Estimated by a model fitted to DFT

Crystal	System	Theory	Remark	+2/+1 transition level relative to the CBM (downward) [eV]
α-quartz SiO2	complex of a vacant O site and interstitial N	estimated HSE06	shallow levels aren't counted	7.33